Surrogate-model predictions

formula & space group & case & method & remark & result \\
\hline
tetragonal SrTiO3 & - & complex of iron substituting for titanium and an iron interstitial & ML-predicted HSE06 & shallow levels aren't counted & transition level below conduction band (+5/+4) 3.09 eV \\
wurtzite AlN & P63mc & complex of C substituting for N and one Zn atom in place of a host Al atom at nearest-neighbour separation & ML-predicted HSE06 & shallow levels aren't counted & 0/-1 transition level relative to the CBM (downward) 4.14 eV \\
zinc-blende InP & F-43m & complex of silicon at a phosphorus site and zinc substituting for indium & surrogate HSE06 & - & energy gain upon Si_P(-1) + Zn_In(-1) + 2 h⁺ → Si_P–Zn_In(0) 0.26 eV \\
monoclinic ZrO2 & - & one Al atom in place of a host Zr atom paired with Si on the O sublattice at nearest-neighbour distance & ML-estimated HSE06 & - & binding energy (positive if they attract) (Al_Zr(-1) + Si_O(+2) → Al_Zr–Si_O(+1)) 2.51 eV \\
diamond cubic Si & Fd-3m & F-on-Si substitution immediately neighbouring interstitial Cr & surrogate HSE06 & shallow levels aren't counted & 0/-1 level, VBM-referenced 1.1 eV \\
zinc-blende SiGe & F-43m & interstitial Mn beside Mg in place of one Ge atom, an ordered alloy & ML-predicted HSE06 & shallow levels aren't counted & +1/0 ionization level above the VBM 0.07 eV \\
BeO & - & interstitially diffusing Ti [0], wurtzite & ML-predicted HSE06 & - & migration barrier 1.37 eV \\
zinc-blende GaSb & - & Zr substituting for Ga and an interstitial H atom side by side & estimated HSE06 & - & binding energy (positive if they attract) (Fermi level at the valence band's top) -0.07 eV \\
α-Al2O3 & - & nearest-neighbour configuration of O at an interstitial site and the Cl interstitial & surrogate HSE06 & shallow levels aren't counted & transition level above valence band (-1/-2) 4.6 eV \\
cubic diamond (C) & - & single Bi atom replacing C with N substituting for C as its nearest neighbour & ML-estimated HSE06 & shallow levels aren't counted & transition level below conduction band (0/-1) 0.61 eV \\
In0.5Ga0.5As, with In and Ga in alternate (001) planes (the real alloy is mostly random) & - & Ba on Ga's site next to Fe on Ga's site & ML-HSE06 & shallow levels aren't counted & E(0/-1) − E_VBM 0.43 eV \\
4H-SiC & P63mc & first-neighbour pair formed by a single Mo atom replacing Si and the H_i defect & ML-HSE06 & shallow levels aren't counted & +3/+2 ionization level above the VBM 0.18 eV \\
monoclinic HfO2 & - & interstitial Li next to interstitial N & ML-HSE06 & - & binding energy (positive if they attract) (Li_i(+1) + N_i(+1) → Li_i–N_i(+2)) 0.04 eV \\
α-quartz SiO2 & P3221 & F in place of one O atom paired with Te at an O site & estimated HSE06 & - & fixed-charge binding energy for F_O(+1) + Te_O(+1) → F_O–Te_O(+2) -0.09 eV \\
bulk hexagonal BN & - & first-neighbour pair formed by an interstitial Cl atom and a vacancy on the B sublattice & ML-HSE06 & shallow levels aren't counted & +1/0 level, VBM-referenced 0.57 eV \\
zinc-blende AlAs & F-43m & Ti_Al-V_Al complex & ML-estimated HSE06 & - & binding energy at E_F = mid-gap 0.89 eV \\
2H-WSe2 & P63/mmc & vacancy left by a missing W atom directly beside a single F atom replacing Se & ML-predicted HSE06 & - & pair binding energy for a Fermi level at the conduction band's bottom 2.16 eV \\
rhombohedral LaAlO3 & - & Sb_La-V_Al pair & ML-estimated HSE06 & shallow levels aren't counted & transition level above valence band (-3/-5) 5.12 eV \\
β-Si3N4 & - & indium in place of one silicon atom next to a vacant nitrogen site & ML-estimated HSE06 & - & binding energy for all-neutral constituents 4.76 eV \\
bulk 2H-MoS2 & - & first-neighbour pair formed by a single Ag atom replacing Mo and the As-on-Mo substitution & surrogate HSE06 & shallow levels aren't counted & E(-2/-3) − E_VBM 1.35 eV \\
rutile SnO2 & - & Cr atom at an interstitial site carrying total charge +1 & surrogate r2SCAN & - & rate-limiting migration barrier 0.55 eV \\
bixbyite In2O3 & - & F_O-O_i pair & estimated HSE06 & - & fixed-charge binding energy for F_O(+1) + O_i(-2) → F_O–O_i(-1) 1.88 eV \\
InGaZnO4 & P2/m & Sc_In substitution paired with a Sc_Zn substitution, an ordered alloy & ML-predicted HSE06 & - & binding energy (positive if they attract) (between neutral defects) 0.11 eV \\
bixbyite Sc2O3 & - & one Mg atom in place of a host Sc atom as a nearest neighbour of one Br atom in place of a host O atom & ML-HSE06 & - & binding energy of the +3 complex 1.05 eV \\